Learned estimates of DFT results for known or invented materials (not first-principles results).

We ran ML-HSE06 on (Al$_{0.78}$La$_{0.22}$)$_{2}$O$_{3}$ glass (remark: a learned potential made the glass) and found that its predicted band gap including tail states is 5.28 eV.
When germanium-antimony-tellurium glass (18 at.% Ge, 13 at.% Sb and 69 at.% Te) is calculated with ML-HSE06 (remark: a learned potential made the glass), the predicted bandgap without tail states is 1.19 eV.
We ran ML-r²SCAN+D3 on germanium-antimony-selenium glass (12 at.% Ge, 9 at.% Sb and 79 at.% Se) (remark: a learned potential made the glass) and found that its predicted bandgap without tail states is 1.52 eV.
We ran ML-HSE06 on Sc-doped SiO$_{2}$ glass (15 cation % Sc) (remark: a learned potential made the glass) and found that its predicted band gap including tail states is 5.90 eV.
When amorphous Cu57Mg22Ti21 oxide is calculated with ML-HSE06 (remark: a learned potential made the glass), the predicted band gap including tail states is 3.88 eV.
When La/Al-doped SiO$_{2}$ glass (13 cation % La and 4 cation % Al) is calculated with ML-r2SCAN (remark: a learned potential made the glass), the predicted band gap including tail states is 4.55 eV.
When Si$_{19.1}$Al$_{11.6}$Mg$_{6.8}$O$_{62.5}$ glass is calculated with ML-HSE06 (remark: a learned potential made the glass), the predicted band gap including tail states is 5.54 eV.
We ran ML-HSE06 on amorphous Ge52As8S40 (remark: a learned potential made the glass) and found that its predicted bandgap without tail states is 1.77 eV.